# Values estimated by a neural network for possibly hypothetical materials

Task: estimate the ML-r2SCAN result for the (031) LuDy2Pt surface in Pnma.
Answer: surface energy γ 1.18 J m⁻²

Q: What does ML-r²SCAN+rVV10 with HSE06 band edges give for a film of Ti2AlN(10-10) [P6_3/mmc] on BP(110) [F-43m], lattice match 2 (remark: this method failed a lab check)?
A: The Ec − EF at the interface is 1.11 eV.

Task: estimate the ML-r²SCAN+U+rVV10 and PBEsol+U result for VBrCl in P3m1.
Answer: static εr 4.91

Task: estimate the ML-r²SCAN+rVV10 result for KTlSn4Ge2S13 in C2/m.
Answer: effective mass of electrons 0.97 mₑ